Neural-network predictions for possibly hypothetical materials

With ML-DFT (r2SCAN), we obtain for amorphous In21As17S62 (remark: a learned potential made the glass) a static dielectric constant of 13.4.
With ML-DFT (r2SCAN), we obtain for amorphous Au42Si41Ga11Sr6 oxide (remark: a learned potential made the glass) a static dielectric constant of 8.6.